Neural-network predictions for possibly hypothetical materials:

When the Ibam Ba2ZnBi2(110)/I-42d CaGeN2(110) interface is calculated with ML-r2SCAN+rVV10 with HSE06 band edges, the valence-band offset (film minus the substrate) is 2.01 eV.
We ran ML-r2SCAN+rVV10 with HSE06 band edges on the Pna21 ZnGeN2(100)/Pnma CsPbBr3(010) interface and found that its valence-band offset (film minus the substrate) is -1.27 eV.
We ran ML-r2SCAN+rVV10 with HSE06 band edges on the P63/mmc InSe(0001)/Fd-3m Si(110) interface and found that its valence-band offset (film minus the substrate) is 0.07 eV.
When the P63/mmc Al5C3N(0001)/P41212 SiO2(001) interface is calculated with ML-r2SCAN+rVV10 with HSE06 band edges, the valence-band offset (film minus the substrate) is 3.39 eV.
We ran ML-r2SCAN+rVV10 with HSE06 band edges on the F-43m GaAs(100)/Fm-3m PbS(100) interface and found that its valence-band offset (film minus the substrate) is 0.33 eV.
We ran ML-r2SCAN+rVV10 with HSE06 band edges on the Pm-3m KMgF3(100)/F-43m InP(100) interface and found that its valence-band offset (film minus the substrate) is -4.63 eV.
We ran ML-r2SCAN+rVV10 with HSE06 band edges on the Fm-3m ZrO2(111)/I4/mmm Ba2SnO4(001) interface and found that its valence-band offset (film minus the substrate) is -1.06 eV.
When the P42/mnm Bi2MgO6(110)/F-43m BAs(110) interface is calculated with ML-r2SCAN+rVV10 with HSE06 band edges, the valence-band offset (film minus the substrate) is -1.51 eV.